monoclinic Zn8ScSb2 in #12 was studied in ML-r2SCAN, where its ρ × λ (worst axis) equals 26.4 ×10⁻¹⁶ Ω m². Ni5SbP in P4/mmm was studied in ML-r2SCAN, where its ρ × λ (worst axis) equals 11.1 ×10⁻¹⁶ Ω m². Within ML-r2SCAN, hexagonal Mg3AgAl3B2 in #189 is found to have a ρ × λ (worst axis) of 19.2 ×10⁻¹⁶ Ω m². orthorhombic Ca6Au2Al in #71 was studied in ML-r2SCAN, where its ρ × λ (worst axis) equals 40.6 ×10⁻¹⁶ Ω m². Within ML-r2SCAN, Y3Ru9In2 in Immm is found to have a ρ × λ (worst axis) of 25.2 ×10⁻¹⁶ Ω m². Within ML-r2SCAN, PdCuZnGe2 in I-4m2 is found to have a ρ × λ (worst axis) of 12.7 ×10⁻¹⁶ Ω m². Within ML-r2SCAN, La2Ir3ZnGa4 in P-4m2 is found to have a ρ × λ (worst axis) of 32.8 ×10⁻¹⁶ Ω m². Within ML-r2SCAN, hexagonal Ti4Zn5Sn in #174 is found to have a ρ × λ (worst axis) of 44.1 ×10⁻¹⁶ Ω m².